formula, symmetry, method, maximum piezoelectric energy-harvesting figure of merit (FOM) [GPa]
BaY2F8, I222, ML-r²SCAN, 2.34
orthorhombic ScCrWO6, Pna2_1, ML-r²SCAN+U and HSE06, 1.98
orthorhombic BaB5O7F3, Cmc2_1, ML-r²SCAN, 0.98
BaCdOTe, P63mc, ML-r²SCAN+rVV10 and r²SCAN, 1.50
ZnGaV3Se8, R3m, ML-r²SCAN and PBEsol+U, 0.24
triclinic ZnInAlTeS3, P1, ML-r²SCAN+rVV10 and r²SCAN, 0.93
Lu4C3, I-43d, ML-r²SCAN, 14.71
cubic La4C3, I-43d, ML-r²SCAN, 13.04
tetragonal CuAsO4, I4_1md, ML-r²SCAN+U and HSE06, 1.56
hexagonal La3AgSiSe7, P6_3, ML-r²SCAN+rVV10 and r²SCAN, 1.97
PdSiN2, Pna21, ML-r²SCAN and HSE06, 3.81
Ga8SiO14, Pmc21, ML-r²SCAN, 1.62
orthorhombic Cs2Se3, Cmc2_1, ML-r²SCAN+rVV10 and r²SCAN, 0.52
rhombohedral BiScTe3, R3m, ML-r²SCAN+rVV10 and r²SCAN, 0.68
monoclinic Sr2Sc4Hg2O11, Pm, ML-r²SCAN+U and HSE06, 1.11
cubic Sr3GeSe5, P-43m, ML-r²SCAN, 8.61
rhombohedral ZnGa2ZrO6, R3, ML-r²SCAN, 9.98
Ag4HfTe4, I-42m, ML-r²SCAN+rVV10 and r²SCAN, 0.30
triclinic CeZr7O16, P1, ML-r²SCAN, 6.55
trigonal MgZn4S5, P3m1, ML-r²SCAN, 1.13
triclinic Hf9PO20, P1, ML-r²SCAN+U and HSE06, 9.32
orthorhombic Ba3Co2O5Cl2, Imm2, ML-r²SCAN+U and HSE06, 2.36
monoclinic TlGeCl3, C2, ML-r²SCAN+rVV10 and r²SCAN, 0.76
monoclinic CaAl2HfO6, C2, ML-r²SCAN, 0.95
orthorhombic potassium trisulfide, Cmc2_1, ML-r²SCAN+rVV10 and r²SCAN, 0.62
tetragonal Cd2SnHgGeP6, I-4, ML-r²SCAN, 0.24
hexagonal Nd3MnBiS7, P6_3, ML-r²SCAN and HSE06, 2.85
orthorhombic selenium monoxide, Pca2_1, ML-r²SCAN+rVV10 and r²SCAN, 2.00
VAsO4, I41md, ML-r²SCAN+U and HSE06, 1.65
monoclinic AgMg2InS4, Cm, ML-r²SCAN+rVV10 and r²SCAN, 3.36
trigonal magnesium iodide, P3m1, ML-r²SCAN+rVV10 and r²SCAN, 0.02